# Machine-learning estimates for materials that may not exist (not calculations)

When AuSCl [No. 156] is calculated with ML-r2SCAN+rVV10, the energy offset between the first and second valence bands is 0.253 eV.

When NaPd4Sn8 [No. 216] is calculated with ML-r2SCAN meta-GGA, the ρ_0 × λ is 21.3 ×10⁻¹⁶ Ω m².

We ran ML-r2SCAN meta-GGA on ScFe3Ir4 [P1] and found that its incompressibility K is 221 GPa.

When SrRuIn [No. 131] is calculated with ML-r2SCAN meta-GGA, the incompressibility K is 52 GPa.